In0.4375Ga0.5625As0.5625P0.4375/Al0.6875Ga0.3125As0.75Sb0.25 heterojunction, (110) orientation, at the in-plane lattice constant of GaP by ML-HSE06 + spin-orbit coupling (remark: this method failed a lab check) -> conduction band offset Ec(Al0.6875Ga0.3125As0.75Sb0.25) − Ec(In0.4375Ga0.5625As0.5625P0.4375) -0.10 eV
InAs/In0.25Al0.5625Ga0.1875As heterojunction, (001) orientation, at the in-plane lattice constant of Zn0.625Cd0.375Se by ML-HSE06 + spin-orbit coupling (remark: this method failed a lab check) -> conduction band offset Ec(In0.25Al0.5625Ga0.1875As) − Ec(InAs) 0.88 eV
In0.1875Ga0.8125Sb/InAs on GaAs(110) by ML-HSE06 + spin-orbit coupling (remark: this method failed a lab check) -> conduction band offset Ec(InAs) − Ec(In0.1875Ga0.8125Sb) -0.36 eV
GaAs/In0.375Al0.5Ga0.125P0.9375Sb0.0625 heterojunction, (001) orientation, at the in-plane lattice constant of AlP by ML-HSE06 + spin-orbit coupling (remark: this method failed a lab check) -> conduction band offset Ec(In0.375Al0.5Ga0.125P0.9375Sb0.0625) − Ec(GaAs) -0.32 eV
AlGaP (Al fraction 0.5)/InAlP (In fraction 0.25) heterojunction, (110) orientation, at the in-plane lattice constant of In0.75Ga0.25As by ML-HSE06 + spin-orbit coupling (remark: this method failed a lab check) -> conduction band offset Ec(In0.25Al0.75P) − Ec(Al0.5Ga0.5P) 0.16 eV
In0.25Al0.125Ga0.625N/AlN heterojunction, (0001) orientation, at the in-plane lattice constant of GaN by ML-HSE06 + spin-orbit coupling (remark: this method failed a lab check) -> conduction band offset Ec(AlN) − Ec(In0.25Al0.125Ga0.625N) 1.72 eV
GaAs/ZnSSe (Se fraction 0.875) heterojunction, (110) orientation, at the in-plane lattice constant of InP by ML-HSE06 + spin-orbit coupling (remark: this method failed a lab check) -> conduction band offset Ec(ZnS0.125Se0.875) − Ec(GaAs) 0.30 eV
Si0.875Ge0.03125Sn0.09375/Si heterojunction, (110) orientation, at the in-plane lattice constant of Ge by ML-HSE06 + spin-orbit coupling (remark: this method failed a lab check) -> conduction band offset Ec(Si) − Ec(Si0.875Ge0.03125Sn0.09375) -0.14 eV
InGaAs (In fraction 0.4375)/In0.1875Al0.8125As0.5625P0.4375 heterojunction, (001) orientation, at the in-plane lattice constant of InP by ML-HSE06 + spin-orbit coupling (remark: this method failed a lab check) -> conduction band offset Ec(In0.1875Al0.8125As0.5625P0.4375) − Ec(In0.4375Ga0.5625As) 0.55 eV
AlAs/ZnS0.5Se0.25Te0.25 heterojunction, (001) orientation, at the in-plane lattice constant of GaAs by ML-HSE06 + spin-orbit coupling (remark: this method failed a lab check) -> conduction band offset Ec(ZnS0.5Se0.25Te0.25) − Ec(AlAs) -0.03 eV
Mg0.125Cd0.125Zn0.75O/Al0.9375Ga0.0625N on GaN(0001) by ML-HSE06 + spin-orbit coupling (remark: this method failed a lab check) -> conduction band offset Ec(Al0.9375Ga0.0625N) − Ec(Mg0.125Cd0.125Zn0.75O) 1.71 eV
InGaP (In fraction 0.6875)/SiGe (Ge fraction 0.9375) heterojunction, (001) orientation, at the in-plane lattice constant of GaAs by ML-HSE06 + spin-orbit coupling (remark: this method failed a lab check) -> conduction band offset Ec(Si0.0625Ge0.9375) − Ec(In0.6875Ga0.3125P) -0.02 eV
In0.625Al0.375As0.5Sb0.5/In0.1875Al0.375Ga0.4375Sb heterojunction, (001) orientation, at the in-plane lattice constant of GaSb by ML-HSE06 + spin-orbit coupling (remark: this method failed a lab check) -> conduction band offset Ec(In0.1875Al0.375Ga0.4375Sb) − Ec(In0.625Al0.375As0.5Sb0.5) 0.51 eV
Si/SiGe (Ge fraction 0.28125) heterojunction, (001) orientation, at the in-plane lattice constant of Zn0.75Cd0.25Se by ML-HSE06 + spin-orbit coupling (remark: this method failed a lab check) -> conduction band offset Ec(Si0.71875Ge0.28125) − Ec(Si) 0.19 eV
AlGaSb (Al fraction 0.5625)/AlGaSb (Al fraction 0.8125) heterojunction, (110) orientation, at the in-plane lattice constant of GaSb by ML-HSE06 + spin-orbit coupling (remark: this method failed a lab check) -> conduction band offset Ec(Al0.8125Ga0.1875Sb) − Ec(Al0.5625Ga0.4375Sb) 0.05 eV
In0.125Al0.5Ga0.375N/AlN heterojunction, (0001) orientation, at the in-plane lattice constant of ZnO by ML-HSE06 + spin-orbit coupling (remark: this method failed a lab check) -> conduction band offset Ec(AlN) − Ec(In0.125Al0.5Ga0.375N) 1.13 eV